Surrogate-model predictions

Calculations on the Lu_Hf-P_O complex in monoclinic HfO2 with estimated HSE06 yield a pairing energy ((Lu_Hf–P_O)[2+] from Lu_Hf[-] + P_O[3+], positive if bound) of 1.04 eV.
With surrogate HSE06, we obtain for the C_N-Ta_Ga complex in GaN a pairing energy ((C_N–Ta_Ga)[+] from C_N[-] + Ta_Ga[2+], positive if bound) of 1.41 eV.
Calculations on the F_O-Li_i complex in β-Ga2O3 with ML-estimated HSE06 yield a pairing energy ((F_O–Li_i)[2+] from F_O[+] + Li_i[+], positive if bound) of -0.39 eV.
Calculations on the Ba_Si-F_i complex in 4H-SiC with surrogate HSE06 yield a pairing energy ((Ba_Si–F_i)[2+] from Ba_Si[+] + F_i[+], positive if bound) of 1.49 eV.